Q: What does ML-r2SCAN+U and HSE06 give for Ba2BiFeO6 (space group Fm-3m)?
A: The static dielectric constant is 29.0.

Q: What does ML-DFT (r2SCAN) give for a MnAl7Nb8O31F(101) slab (space group P1)?
A: The γ_surf is 1.06 J m⁻².

Q: What does ML-DFT (r2SCAN) give for lanthanum cerium yttrium nitride (La2Ce3YN6) (space group C2/m)?
A: The predicted electronic band gap is 0.00 eV.

Task: estimate the ML-r2SCAN+rVV10 with HSE06 band edges result for cubic BaS(100) grown on tetragonal CaHBr(001).
Answer: band offset VBM(BaS) − VBM(CaHBr) 2.38 eV

Q: What does ML-DFT (r2SCAN) give for Eu2SiO3F2 (space group I4/m) (remark: without LO-TO splitting)?
A: The top zone-centre optical mode is 952 cm-1.

Task: estimate the ML-r2SCAN+rVV10 result for intermetallic RbNa2Bi (space group Fm-3m) (at T = 300 K).
Answer: lattice contribution to thermal conductivity in the isotopically pure limit 0.94 W/mK

Q: What does ML-DFT (r2SCAN) give for CaNi(CO3)2 (space group R-3) (at T = 300 K)?
A: The lattice contribution to thermal conductivity in the isotopically pure limit is 7.0 W/mK.

Q: What does ML-DFT (r2SCAN) give for yttrium silver aluminum oxide (YAg13Al12O26) (space group R-3)?
A: The predicted electronic band gap is 1.88 eV.

Q: What does ML-DFT (r2SCAN) give for K3LiSn3Se8 (space group I4/m)?
A: The r2SCAN electronic dielectric constant is 5.38.

Q: What does ML-DFT (r2SCAN) give for AlSiTaOx glass (Al:Si:Ta = 67:24:9) (remark: a learned potential made the glass)?
A: The form. energy is -3.05 eV/atom.

Q: What does ML-r2SCAN on a learned potential's paths give for O diffusion via vacancies in Zn5OS4 (space group Pc) (ion charge: -2, path: the easiest)?
A: The migration energy is 1.67 eV.

Task: estimate the ML-hybrid DFT (HSE06) result for silver manganese gallium selenide (AgMnGaSe3) (space group Cc).
Answer: predicted electronic band gap 1.89 eV

Task: estimate the ML-HSE06 + SOC result for the Al0.0625Ga0.9375N–In0.375Al0.625N heterointerface on Al0.25Ga0.75N(0001) (remark: this method failed a lab check).
Answer: band offset CBM(In0.375Al0.625N) − CBM(Al0.0625Ga0.9375N) -0.50 eV

Q: What does ML-hybrid DFT (HSE06) give for a F-for-O substitution in scandium aluminum copper oxide (Sc3Al5Cu2O10) (space group Pmm2) (remark: further charges may be stable)?
A: The (0/1-) level relative to the valence band maximum is 1.69 eV.

Q: What does ML-r2SCAN+rVV10 give for cesium lithium thorium selenide (CsLiThSe3) (space group Cmcm)?
A: The formation energy is -1.84 eV/atom.

Q: What does ML-hybrid DFT (HSE06) give for an arsenopyrite-type FeAsSe(100) slab (from the bulk band edges)?
A: The IP is 5.66 eV.

Q: What does ML-DFT (r2SCAN) give for the (102) surface of Lu8Cu4Si6O29 (space group P43212) (from the bulk band edges)?
A: The IP is 6.20 eV.

Q: What does ML-r2SCAN with HSE06 band edges give for LaIr2/AlSb(001) (remark: this method failed a lab check)?
A: The n-SBH is 0.78 eV.

Task: estimate the ML-r2SCAN+rVV10 with HSE06 band edges result for cubic CoSi2(110)/monoclinic Cu2GeS3(010) (remark: this method failed a lab check).
Answer: n-SBH 0.40 eV

Task: estimate the ML-r2SCAN+D3 result for amorphous Ge28Sb11Ga21Se40 (remark: a learned potential made the glass).
Answer: predicted electronic gap not counting tail states 1.43 eV

Task: estimate the ML-HSE06 + SOC result for the ZnSe0.6875Te0.3125–GaAs heterointerface on GaAs(001) (remark: this method failed a lab check).
Answer: band offset VBM(ZnSe0.6875Te0.3125) − VBM(GaAs) -0.33 eV

Task: estimate the ML-r2SCAN+rVV10 result for 1L WSSe (S side down) supported on Cu3Au(111).
Answer: ideal work of separation (unrelaxed) 0.72 J m⁻²

Task: estimate the ML-vdW-DF-cx result for Na2Ta12AgSe16S8 (space group P63mc).
Answer: predicted electronic band gap 0.00 eV

Task: estimate the ML-DFT (r2SCAN) result for amorphous W48Fe52 (remark: a learned potential made the glass).
Answer: ρ 14.24 g/cm3